Estimated by a model fitted to DFT

Formula  Symmetry  System  Method  Binding energy E_b for (Mg_Hf-Co_i) (q = +1) from Mg_Hf (q = -2) + Co_i (q = +3) (energy released on pairing) [eV]
monoclinic hafnium dioxide  P2_1/c  magnesium substituting for hafnium neighboring a cobalt interstitial defect  ML-estimated HSE06  2.59